Learned estimates of DFT results for possibly hypothetical materials

1. Nb2TaMnS6 [C222_1, #20]: ML-r²SCAN+rVV10 modulus of elasticity in shear 53 GPa
2. GeSiS3 [P2_1/c, #14]: ML-r²SCAN+rVV10 modulus of elasticity in shear 13.4 GPa